ML estimates for materials that may not exist (not simulated directly):

Q: What does ML-r²SCAN give for PuCo6Cu2RhAu2 [P212121]?
A: The plasma frequency is 3.17 eV.